Compound  Functional  Remark  n-type barrier height [eV]
indium arsenide (111)A with a tetragonal molybdenum dioxide (001) overlayer  ML-r²SCAN+rVV10 with HSE06 band edges  this method failed a lab check  -0.1
P4/mmm TiAl(101) on R-3m P2Te2Se(0001)  ML-r²SCAN+rVV10 with HSE06 band edges  this method failed a lab check  -0.1
hexagonal boron nitride (0001) with a hafnium (0001) overlayer  ML-r²SCAN+rVV10 with HSE06 band edges  this method failed a lab check  2.1
Fm-3m Cu(110) on Pmn21 AgCu2PS4(110), fit 4  ML-r²SCAN+rVV10 with HSE06 band edges  this method failed a lab check  1.5